Machine-learning estimates, not calculations

A complex of N in place of one O atom and a F atom at an interstitial site in cassiterite (SnO2) was studied in ML-predicted HSE06 (remark: shallow levels aren't counted), where its ε(+5/+4) above the valence band maximum equals 0.21 eV.

A pair made of an interstitial vanadium atom and Mn on the Ga site in monoclinic gallium oxide was studied in ML-HSE06 (remark: shallow levels aren't counted), where its donor level (+1/0) above Ev equals 3.66 eV.

The Lu_Si-K_i pair in low quartz (SiO2) was studied in surrogate HSE06 (remark: shallow levels aren't counted), where its ε(0/-2) referenced to the valence band edge equals 7.32 eV.

A single Se vacancy directly beside the Ga-on-W substitution in bulk 2H-WSe2 was studied in ML-predicted HSE06 (remark: shallow levels aren't counted), where its transition level above valence band (0/-1) equals 0.59 eV.